ML estimates for real and hypothetical materials (not simulated directly):

| compound | space group | system | method | remark | result |
|---|---|---|---|---|---|
| Sn$_2$ZnCdLi$_4$S$_8$ | R3m, no. 160 | - | ML-DFT-r2SCAN | - | hole mass 1.18 m_e |
| InLi$_2$ | P6/mmm, no. 191 | - | ML-PBEsol with spin–orbit coupling | - | phonon-limited resistivity at 300 K 14.5 μΩ cm |
| amorphous Sb77Sc23 oxide | - | - | ML-DFT-r2SCAN | a learned potential made the glass | estimated gap with tail states 2.68 eV |
| Y2Co3Ga | R-3m | - | ML-DFT-r2SCAN | - | formation energy -0.23 eV/atom |
| Pt$_2$Cr$_3$Zn$_8$Mn$_3$Ca$_2$ | P3, no. 143 | - | ML-r²SCAN, quasi-harmonic to first order | - | mean linear thermal expansion at 300 K by r2SCAN 15.4 10⁻⁶/K |
| ErGdLi$_2$O$_4$ | Pnma, no. 62 | - | ML-DFT-r2SCAN | - | static dielectric constant 16.8 |
| ZrPtRuGe | F-43m | Pt and Ru on each other's sites, charge: 0 | ML-DFT-r2SCAN | - | energy to exchange two nearby atoms -0.10 eV |
| Zr$_3$TiC$_4$ | Pm$\bar{3}$m, no. 221 | - | ML-DFT-r2SCAN | - | bulk modulus 237 GPa |
| Li(NH3)BH4 | Pnma | C on N's site | ML-DFT-HSE06 | further charges may be stable | transition level above valence band (0/-1) 5.53 eV |
| CuNi$_2$FeC | Cm, no. 8 | - | ML-DFT-r2SCAN | - | plasma frequency 3.02 eV |
| film of Pt$_3$Ga on gallium nitride (000$\bar{1}$) | - | - | ML-r²SCAN with HSE06 band edges | this method failed a lab check | electron barrier 1.48 eV |
| Bi$_4$Cu$_3$Tm$_3$ | I$\bar{4}$3d, no. 220 | - | ML-DFT-r2SCAN | - | hole mass 0.89 m_e |
| amorphous SiO2/HfO2 with an oxide layer of 75% B and 25% Ho | - | - | ML-DFT-r2SCAN | a learned potential made the glass; this method failed a lab check; the HfO2 is largely crystalline | threshold shift -0.215 V |
| SrHf2F6·H2O | P-1 | - | ML-r²SCAN+rVV10 | - | bulk modulus 81 GPa |
| Ag(001) on Nb2O5(110) (B-type pentoxide structure) | - | - | ML-r²SCAN+rVV10 with HSE06 band edges | - | electron barrier 1.12 eV |
| hexagonal zirconium(0001) on tetragonal Zr$_3$GeO$_8$(001) | - | - | ML-r²SCAN+rVV10 with HSE06 band edges | this method failed a lab check | electron barrier 1.07 eV |